Machine-learning estimates, not calculations

| crystal | case | functional | result |
|---|---|---|---|
| cubic BN | extra, interstitial H atom beside Fe in place of one B atom | surrogate HSE06 | reaction energy gain for Fe_B(0) + H_i(0) → Fe_B–H_i(0) 2.51 eV |
| Hf0.5Zr0.5O2 in hafnia's polar orthorhombic form, with Hf and Zr in alternate (001) planes | As-on-Zr substitution paired with substitutional Lu on the Zr site at nearest-neighbour distance | surrogate HSE06 | fixed-charge binding energy (q = 0) 0.32 eV |